Estimates from a network trained on simulations (not simulated directly).

fcc copper, isolated Sc solute atom; ML-DFT-r2SCAN; impurity solution energy relative to its pure element 0.0 eV
Hf (hafnium) in P6$_{3}$/mmc, #194, isolated Pt solute atom; ML-DFT-r2SCAN; impurity solution energy relative to its pure element -1.0 eV
Bi (bismuth) in Cmce, #64, isolated Sb solute atom; ML-r2SCAN+rVV10; impurity solution energy relative to its pure element 0.1 eV
Sn (tin) in I4$_{1}$/amd, #141, isolated Si solute atom; ML-DFT-r2SCAN; impurity solution energy relative to its pure element 0.9 eV
Rh (rhodium metal) in Fm-3m, #225, isolated Sc solute atom; ML-DFT-r2SCAN; impurity solution energy relative to its pure element -2.4 eV
Y (yttrium) in Fm-3m, #225, isolated Si solute atom; ML-DFT-r2SCAN; impurity solution energy relative to its pure element -1.1 eV
face-centered cubic platinum, isolated In solute atom; ML-DFT-r2SCAN; impurity solution energy relative to its pure element -1.7 eV
La in Im-3m, dilute Sc solute; ML-DFT-r2SCAN; impurity solution energy relative to its pure element 0.4 eV
Ag (elemental silver) in R-3m, #166, isolated V solute atom; ML-r2SCAN+rVV10; impurity solution energy relative to its pure element 1.1 eV
Zn (zinc) in Fm-3m, #225, isolated Mn solute atom; ML-DFT-r2SCAN; impurity solution energy relative to its pure element 0.0 eV
Ta in Im-3m, dilute Ga solute; ML-DFT-r2SCAN; impurity solution energy relative to its pure element -0.4 eV